compound; symmetry; functional; shear modulus G [GPa]
Zr6Al2O; Fm-3m; ML-r²SCAN; 42.9